Machine-learning estimates, not calculations

Within surrogate r²SCAN+rVV10, Pm-3m RbCaF3(110) on I-42d CuAlSe2(110) is found to have a work of separation of 1 J/m².

Within surrogate r²SCAN+rVV10, As$_2$Te$_3$(001) covered by TaRu(110) (remark: this method failed a lab check: work of separation) is found to have a work of separation of 2.75 J/m².

Si$_2$N$_2$O(110) covered by GdAlO$_3$(100) was studied in surrogate r²SCAN+rVV10, where its work of separation equals 2.33 J/m².

Within surrogate r²SCAN+rVV10, Sc$_2$S$_3$(001) covered by Ag(100) (remark: this method failed a lab check: work of separation) is found to have a work of separation of 0.91 J/m².

Within surrogate r²SCAN+rVV10, SrPd$_2$(111) covered by TmAu(111) is found to have a work of separation of 2.27 J/m².

Pd$_3$B(001) covered by W$_2$B(101) was studied in surrogate r²SCAN+rVV10, where its work of separation equals 4.56 J/m².

Within surrogate r²SCAN+rVV10, CdTe(110) covered by Ta$_2$GaC(0001) (remark: this method failed a lab check: work of separation) is found to have a work of separation of 2.02 J/m².

BaMg$_2$As$_2$(0001) covered by Ga$_2$AsP(001) [zincblende (100)] was studied in surrogate r²SCAN+rVV10, where its work of separation equals 1.11 J/m².

BaCu$_2$O$_2$(001) covered by CoGe(001) was studied in surrogate r²SCAN+rVV10 (remark: this method failed a lab check: work of separation), where its work of separation equals 2.23 J/m².

Within surrogate r²SCAN+rVV10, MgCl$_2$(0001) covered by TbVO$_4$(100) is found to have a work of separation of 0.3 J/m².

TiSe$_2$(0001) covered by Ir(110) was studied in surrogate r²SCAN+rVV10, where its work of separation equals 1.82 J/m².

I4/mmm SrO2(001) on P42/nmc HfO2(100) was studied in surrogate r²SCAN+rVV10, where its work of separation equals 1.37 J/m².

tetragonal GeO$_2$(100) covered by RbTbSe$_2$(10-14) was studied in surrogate r²SCAN+rVV10, where its work of separation equals 0.52 J/m².

Within surrogate r²SCAN+rVV10, PtTe$_2$(0001) covered by TiW(111) [bcc (111)] is found to have a work of separation of 2.77 J/m².

Pm-3m TiRu(110) on Pbcn FeAl3Si2(110) was studied in surrogate r²SCAN+rVV10, where its work of separation equals 3.77 J/m².

Within surrogate r²SCAN+rVV10, ZnO(10-10) covered by TiSi$_2$(010) [Cmcm] (remark: this method failed a lab check: work of separation) is found to have a work of separation of 2.21 J/m².

ZnGeP$_2$(110) covered by hexagonal BN(0001) was studied in surrogate r²SCAN+rVV10, where its work of separation equals 0.3 J/m².

Pbam Y4C5(010) on Fm-3m YH2(111) was studied in surrogate r²SCAN+rVV10, where its work of separation equals 2.38 J/m².

I4/mcm Mo5Si3(110) on F-43m CuI(110) was studied in surrogate r²SCAN+rVV10 (remark: this method failed a lab check: work of separation), where its work of separation equals 1.54 J/m².

Fm-3m ZrO2(111) on R-3m MgB9N(0001) was studied in surrogate r²SCAN+rVV10, where its work of separation equals 1.34 J/m².

Within surrogate r²SCAN+rVV10, InGaZnO$_4$(11-20) covered by AlInN$_2$(010) [wurtzite (10-10)] is found to have a work of separation of 1.56 J/m².

Within surrogate r²SCAN+rVV10, Re(0001) deposited on TaSi$_2$(11−21) (remark: this method has passed no lab check, and failed one on pairs that react) is found to have a work of separation of 4.8 J/m².

P63/mcm Hf5Si3(0001) on P6322 Ni3N(0001) was studied in surrogate r²SCAN+rVV10, where its work of separation equals 4.74 J/m².

SrBi$_2$O$_4$(100) covered by CuAlTe$_2$(110) was studied in surrogate r²SCAN+rVV10, where its work of separation equals 0.8 J/m².

GdAlO$_3$(001) covered by GaF$_3$(01-12) was studied in surrogate r²SCAN+rVV10, where its work of separation equals 2.24 J/m².

CuAlSe$_2$(101) covered by K$_3$Bi(10-10) was studied in surrogate r²SCAN+rVV10, where its work of separation equals 0.58 J/m².

Ag(100) covered by Ru(10-10) was studied in surrogate r²SCAN+rVV10, where its work of separation equals 2.97 J/m².